Machine-learning estimates:

We ran ML-r²SCAN on the dilute limit of Ga doping in La (P63/mmc, hexagonal) and found that its enthalpy of solution from the pure element is -0.91 eV.
We ran ML-r²SCAN on the dilute limit of Ga doping in Co (Pm-3n, cubic) and found that its enthalpy of solution from the pure element is -0.48 eV.
We ran ML-r²SCAN on a dilute Ti solute in Ta (Pm-3n) and found that its enthalpy of solution from the pure element is 0.12 eV.
When the dilute limit of Sn doping in Pd is calculated with ML-r²SCAN, the enthalpy of solution from the pure element is -2.04 eV.
When the dilute limit of Mg doping in Ba (P63/mmc, hexagonal) is calculated with ML-r²SCAN, the enthalpy of solution from the pure element is 0.28 eV.
We ran ML-r²SCAN on the dilute limit of La doping in Zr (P63/mmc, hexagonal) and found that its enthalpy of solution from the pure element is 0.73 eV.
We ran ML-r2SCAN+rVV10 on the dilute limit of Sn doping in Sb (R-3m, rhombohedral) and found that its enthalpy of solution from the pure element is 0.05 eV.
When the dilute limit of Si doping in Nb is calculated with ML-r²SCAN, the enthalpy of solution from the pure element is -1.10 eV.
When the dilute limit of W doping in Hf (P63/mmc, hexagonal) is calculated with ML-r²SCAN, the enthalpy of solution from the pure element is 1.38 eV.
We ran ML-r²SCAN on a dilute Zn solute in Rh (Fm-3m) and found that its enthalpy of solution from the pure element is -0.59 eV.
When the dilute limit of P doping in bcc Ge is calculated with ML-r²SCAN, the enthalpy of solution from the pure element is 0.28 eV.
When the dilute limit of Se doping in Ru (P63/mmc, hexagonal) is calculated with ML-r²SCAN, the enthalpy of solution from the pure element is 1.92 eV.
We ran ML-r²SCAN on the dilute limit of Sc doping in Cd (Fm-3m, cubic) and found that its enthalpy of solution from the pure element is -0.58 eV.
When the dilute limit of Al doping in Cu (P63/mmc, hexagonal) is calculated with ML-r²SCAN, the enthalpy of solution from the pure element is -0.73 eV.
When the dilute limit of Sc doping in Ag is calculated with ML-r²SCAN, the enthalpy of solution from the pure element is -0.50 eV.
When the dilute limit of Ge doping in bcc Zn is calculated with ML-r²SCAN, the enthalpy of solution from the pure element is 0.69 eV.